Estimates for ideal, clean interfaces

crystal & method & remark & work of separation [J/m2] \\
\hline
SrN2O6 (110)/Cu2SiSe3 (010) junction & ML-r2SCAN+rVV10 & - & 0.38 \\
Sc (0001) coating on B-terminated YB2 (0001) (aluminium diboride type) & ML-r2SCAN+rVV10 & this method has passed no lab check, and failed one on pairs that react & 7.22 \\
I4/mmm Hf3Te2(001) on Pbca HfO2(001) & ML-r2SCAN+rVV10 & this method failed a lab check: work of separation & 0.43 \\
P-6m2 WC(10-10) on Pnnm CuSe2(001) & ML-r2SCAN+rVV10 & - & 1.53 \\
Ca4Al6O13 (100)/BaS (100) junction & ML-r2SCAN+rVV10 & - & 0.89 \\
Cmcm SrSn(001) on Im-3m W(110) & ML-r2SCAN+rVV10 & - & 2.07 \\
SrSn (010)/In (001) junction & ML-r2SCAN+rVV10 & - & 0.92 \\
BaMoO3 (111)/YCu5 (0001) junction & ML-r2SCAN+rVV10 & - & 2.35 \\
YP (100)/LaBr3 (10-10) junction & ML-r2SCAN+rVV10 & this method failed a lab check: work of separation & 0.36 \\
Gd3BiO3 (100)/NaCl (100) junction & ML-r2SCAN+rVV10 & - & 0.41 \\
NiB (010)/YPt3 (111) junction & ML-r2SCAN+rVV10 & - & 2.98 \\
MgAl2C2 (10-11)/SnO2 (110) junction & ML-r2SCAN+rVV10 & - & 1.73 \\
TbHg (100)/CaWO4 (001) junction & ML-r2SCAN+rVV10 & this method failed a lab check: work of separation & 2.21 \\
PdCoO2 (01-12)/LuIr2 (110) junction & ML-r2SCAN+rVV10 & - & 2.83 \\
LiPb (01-12)/Ir (100) junction & ML-r2SCAN+rVV10 & - & 3.16 \\
TiSe (10-10)/ScAl3 (110) junction & ML-r2SCAN+rVV10 & - & 1.29 \\
F-43m CdSe(110) on Fm-3m NaI(110) & ML-r2SCAN+rVV10 & - & 0.52 \\
ZrRu (111)/Mg (10-11) junction & ML-r2SCAN+rVV10 & - & 3.18 \\
NbAs2 (001)/MgBr2 (0001) junction & ML-r2SCAN+rVV10 & this method failed a lab check: work of separation & 0.33 \\
CdBr2 (0001) [4H polytype]/AlInN2 (110) [wurtzite (10-10)] junction & ML-r2SCAN+rVV10 & - & 0.37 \\
KAuO2 (001)/AlP (110) junction & ML-r2SCAN+rVV10 & - & 0.26 \\
VRh3 (100)/ZrN (100) junction & ML-r2SCAN+rVV10 & - & 3.26 \\
Zr (0001)/ScVO4 (101) junction & ML-r2SCAN+rVV10 & this method failed a lab check: work of separation & 2.69 \\
Os (0001)/BaSnF6 (11-20) junction & ML-r2SCAN+rVV10 & this method failed a lab check: work of separation & 0.55 \\
HfSi2 (001)/Ho2O3 (110) junction & ML-r2SCAN+rVV10 & this method failed a lab check: work of separation & 1.7 \\
NaF (100)/CaNb2O6 (010) junction & ML-r2SCAN+rVV10 & - & 0.46 \\
LuPd (110)/Ta2Si (101) junction & ML-r2SCAN+rVV10 & - & 3.01 \\
Mo (110) coating on BaF2 (111) (fluorite type) & ML-r2SCAN+rVV10 & this method failed a lab check: a work of adhesion's change between two substrates & 0.67 \\
TaMoN (001)/LiNbO3 (11-20) junction & ML-r2SCAN+rVV10 & this method failed a lab check: work of separation & 1.89 \\
PdGa (111)/Sr2NI (0001) junction & ML-r2SCAN+rVV10 & this method failed a lab check: work of separation & 0.55 \\
Zr5Ge3 (0001)/Ta4AlC3 (0001) junction & ML-r2SCAN+rVV10 & - & 4.04 \\
Ta2Si (101)/Tm (0001) junction & ML-r2SCAN+rVV10 & - & 3.39 \\